ML-r²SCAN predicts that hexagonal Co6HfO8 [P63mc] has a formation energy of -1.64 eV atom⁻¹. ML-r²SCAN gives monoclinic Sc8Ir2Zn [Cm] a formation energy of -0.52 eV atom⁻¹.